| compound | method | unrelaxed work of separation [J/m²] |
|---|---|---|
| monolayer arsenene on NiAl(110) | ML-r2SCAN+rVV10 | 1.1 |
| TiN (100)/ML α-In2Se3 (tetrahedral In down) | ML-r2SCAN+rVV10 | 0.6 |
| Mg (10-10)/ML PtS2 | ML-r2SCAN+rVV10 | 1.7 |
| Nb2CS2/ML SnO | ML-r2SCAN+rVV10 | 0.3 |